TlInBi in Cmcm by ML-r2SCAN+rVV10 => interband part of Im ε(ω) at a photon energy of 1.25 eV 42.0
Ge3Si in P-4m2, interstitial H by ML-r2SCAN, against HSE06's band edges => ionization energy of the deepest defect level, measured from the nearer band edge 0.340 eV
Ta2Sc3Ga in R-3m by ML-r2SCAN => bulk modulus 102 GPa
Sc4Ta2Si3C3 in P31m by ML-r2SCAN => cohesion energy calculated with SO coupling 6.39 eV atom⁻¹
BaCa8As6 in R-3 by ML-r2SCAN+rVV10 shifted to the HSE06 gap => optical birefringence (λ → ∞) 0.063
ZrNAl2 in I4/mmm by ML-r2SCAN => longitudinal wave speed cL 7.62 km s⁻¹
CuAu4Al in Cmmm by ML-r2SCAN => reflectivity (650 nm) 85.1 %
La2Sc6Zr in P6/mmm by ML-r2SCAN => minimum plasma frequency 2.03 eV
Zr2MnW3Se4S8 in C2/m by ML-r2SCAN+rVV10 => E_coh 5.31 eV atom⁻¹
Sr2In2FeCo3Au3 in Cmcm by ML-r2SCAN => Poisson's ratio ν 0.333
BaSnSi3S9 in P-6c2 by ML-HSE06 => estimated lowest direct energy gap with spin–orbit effects 2.64 eV
(PH4)2MgF4 in P2_1/c by ML-r2SCAN + SOC => band gap Eg including spin-orbit coupling (r2SCAN) 7.02 eV